CsYMo2O8 [P2/c] | ML-r²SCAN | static dielectric constant κ: 10.0
Pr2MgPdO6 [P21/c] | ML-r²SCAN | static dielectric constant κ: 17.3
RaCo(PO4)2 [P21] | ML-r²SCAN+U and HSE06 | static dielectric constant κ: 10.6
BaGa2SiPoH2 [C2/c] | ML-r²SCAN | static dielectric constant κ: 15.7